About these data: all values are estimated by a machine-learned model of the named method and are neither calculated nor measured. Some random noise has been added.

ML-predicted r2SCAN puts the relaxed work of adhesion for rock salt-type MgO(110) covered first with C at 0.44 monolayer coverage and then with TiN(001) (remark: not checked against measurements) at about 0.6 J/m2.
ML-predicted r2SCAN work of separation for NiAl(110) on CrB-type TaB(111) with an amount of B equivalent to 0.55 ML between them (remark: not checked against measurements): about 3.02 J/m2.
For the relaxed interfacial work of separation for the interface between CuAu(101) and C49-type TiSi2(010) containing 2.4e14 atoms/cm² of C (remark: this method has passed no lab check, and failed one on pairs that react), the ML-predicted r2SCAN+rVV10 value is 2.5 J/m2.
Question: For Ta(110)/C-ended antiperovskite-type Ti3AlC(111) with O at a coverage of 0.17 ML between film and substrate (remark: this method has passed no lab check, and failed one on pairs that react), what is the film-substrate work of separation (including relaxation, with the impurity remaining on the surface where it is more stable) in ML-predicted r2SCAN+rVV10? Answer: about 4.9 J/m2.
Estimated pair dissociation energy (energy needed to split the neutral pair into isolated neutral defects) for GaP with Pt on the Ga sublattice sitting right next to a single Ga vacancy (ML-predicted HSE06): about 0.1 eV.
With the ML-predicted HSE06 functional, the pair binding energy (neutral charge states, negative if unbound) for crystalline InGaZnO4, with Ga and Zn ordered in rows with the F_i defect sitting right next to substitutional F on the O site works out to 2.83 eV.
If you need the pair binding energy (energy of the isolated neutral defects minus that of the neutral pair) for the nearest-neighbour pair of the H-on-Sb substitution and one Sr atom in place of a host Ga atom in GaSb (F-43m), ML-predicted HSE06 gives 2.5 eV.
